Predictions of a model fitted to DFT for materials that may not exist

K$_{2}$Tl$_{5}$Ag$_{3}$Mg$_{2}$Hg$_{2}$S$_{14}$ (space group C222)
functional: ML-DFT-r2SCAN
predicted least direct gap: 0.6 eV

NdIn2W2O9 (space group C2/m)
functional: ML-r2SCAN+U and HSE06
ionic permittivity: 28